Surrogate-model predictions for possibly hypothetical materials (not simulated directly).

ML-r²SCAN gives orthorhombic S2Cu3Zn4 [Fmmm, #69] a mean interband ε2 from 800 to 2500 nm of 14.6.
ML-r²SCAN predicts that monoclinic LaTlGaBi [C2/m, #12] has a mean interband ε2 from 800 to 2500 nm of 49.2.
ML-r²SCAN predicts that hexagonal La2Mn4SbAsPd4Pt4 [P-6m2, #187] has a mean interband ε2 from 800 to 2500 nm of 33.7.
ML-r²SCAN gives LaY3Ga16Pd2 [Pmmm] a mean interband ε2 from 800 to 2500 nm of 43.5.